These calculated values have been blurred a little, so none is exact

1. monoclinic HfO2 [P21/c], nearest-neighbour configuration of the F interstitial and C occupying one O site: approximate HSE06 (remark: C_O–F_i(+3) can rearrange into a lower defect; C_O–F_i can rearrange into a lower defect; F_i can rearrange into a lower defect) complex binding energy for total charge +3 2.27 eV
2. zinc-blende GaAs [F-43m], nearest-neighbor pair of a H atom at an interstitial site and a H interstitial: approximate HSE06 complex binding energy, H_i(-1) + H_i(+1) → H_i–H_i(0) 2.32 eV
3. 4H-SiC, B_Si-O_C pair: approximate HSE06 binding energy (positive if they attract) (B_Si(-1) + O_C(+2) → B_Si–O_C(+1)) 2.29 eV